Within ML-r²SCAN+rVV10, Ba2HfSi2O8 [R-3m] (remark: without LO-TO splitting) is found to have a top zone-centre optical mode of 1022 cm⁻¹.

a-SiO2/a-HfO2 (oxide layer: 75% Ba + 25% Cs) was studied in ML-r2SCAN (remark: a learned potential made the glass; this method failed a lab check; the HfO2 is largely crystalline), where its ΔV_th equals -1.566 V.

Within ML-r²SCAN+rVV10 with HSE06 band edges, monolayer BiOBr on Cr(110) (remark: this method failed a lab check) is found to have an electron barrier height of -0.58 eV.

Within ML-r²SCAN+rVV10, the PoS3(10-1) surface [P21/m] (from the bulk band edges) is found to have an ionization potential of 5.15 eV.